Estimated by a model fitted to DFT

Compound & Space group & System & Functional & Remark & Result \\
\hline
4H-SiC & - & defect pair of a missing silicon atom and a gallium-on-carbon substitution (v$_{\mathrm{Si}}$–Ga$_{\mathrm{C}}$) & ML-predicted DFT-HSE06 & - & binding energy E$_{b}$ (n-type limit, E$_{F}$ = E$_{c}$, positive = bound) 1.47 eV \\
monoclinic HfO2 & P21/c & Ag on Hf's site next to Sn on Hf's site & ML-DFT-HSE06 & shallow levels aren't counted & (3-/5-) transition level above the valence band 5.03 eV \\